Estimates for ideal, clean interfaces

Hf3Ge2(111) (P4/mbm) covered by YSi2(101) (I41/amd) by ML-r2SCAN+rVV10 -> work per unit area to separate the interface into two free surfaces 3.24 J/m^2
Fm-3m HoTe(100) on I41/amd ThCl4(001) by ML-r2SCAN+rVV10 (remark: this method failed a lab check: work of separation) -> work per unit area to separate the interface into two free surfaces 0.59 J/m^2
TaSb2(20-1) (C2/m) covered by FePt(001) (P4/mmm) by ML-r2SCAN+rVV10 -> work per unit area to separate the interface into two free surfaces 3.13 J/m^2
YAlO3(001) (Pnma) covered by YZn(100) (Pm-3m) by ML-r2SCAN+rVV10 (remark: this method failed a lab check: work of separation) -> work per unit area to separate the interface into two free surfaces 1.62 J/m^2
Mo3B2(100) (P4/mbm) covered by TiN(100) (Fm-3m) by ML-r2SCAN+rVV10 -> work per unit area to separate the interface into two free surfaces 3.63 J/m^2
Co(0001) (P63/mmc) covered by PtSn2(111) (Fm-3m) by ML-r2SCAN+rVV10 -> work per unit area to separate the interface into two free surfaces 2.06 J/m^2
IrGe(101) (Pnma) covered by LaSe(100) (Fm-3m) by ML-r2SCAN+rVV10 -> work per unit area to separate the interface into two free surfaces 2.31 J/m^2
P42/mnm IrO2(101) on I41/amd Mo2N(100) by ML-r2SCAN+rVV10 -> work per unit area to separate the interface into two free surfaces 3.46 J/m^2
Fd-3m Gd2Ti2O7(110) on Pm-3m TlBr(110) by ML-r2SCAN+rVV10 -> work per unit area to separate the interface into two free surfaces 0.52 J/m^2
PbSe(110) (Fm-3m) covered by Co2Al9(101) (P21/c) by ML-r2SCAN+rVV10 (remark: this method failed a lab check: work of separation) -> work per unit area to separate the interface into two free surfaces 1.33 J/m^2
LaInO3(001) (Pnma) covered by DyH2(110) (Fm-3m) by ML-r2SCAN+rVV10 (remark: this method failed a lab check: work of separation) -> work per unit area to separate the interface into two free surfaces 1.77 J/m^2
Bi2OS2(001) (P4/nmm) covered by ZnGa2Se4(100) (I-4) by ML-r2SCAN+rVV10 -> work per unit area to separate the interface into two free surfaces 0.22 J/m^2
NaCl(100) (Fm-3m) covered by NbAu2(10-11) (P6/mmm) by ML-r2SCAN+rVV10 (remark: this method failed a lab check: work of separation) -> work per unit area to separate the interface into two free surfaces 0.56 J/m^2
Im-3m W(110) on P-3m1 Ta2C(10-10) by ML-r2SCAN+rVV10 -> work per unit area to separate the interface into two free surfaces 6.56 J/m^2
Pm-3n Nb3Te(111) on Pnma ThS2(001) by ML-r2SCAN+rVV10 (remark: this method failed a lab check: work of separation) -> work per unit area to separate the interface into two free surfaces 1.99 J/m^2
AlB2(10-11) (P6/mmm) covered by Mo(110) (Im-3m) by ML-r2SCAN+rVV10 -> work per unit area to separate the interface into two free surfaces 4.13 J/m^2